## a-SiO<sub>2</sub>/(Ho,U)O<sub>x</sub>/a-HfO<sub>2</sub> (Ho:U = 75:25 in the interlayer)
ML-DFT-r2SCAN results
remark: a learned potential made the glass; this method failed a lab check; the HfO2 is largely crystalline
threshold shift: -0.231 V

## a-SiO<sub>2</sub>/(Sn,Be)O<sub>x</sub>/a-HfO<sub>2</sub> (Sn:Be = 75:25 in the interlayer)
ML-DFT-r2SCAN results
remark: a learned potential made the glass; this method failed a lab check; the HfO2 is largely crystalline
threshold shift: 0.003 V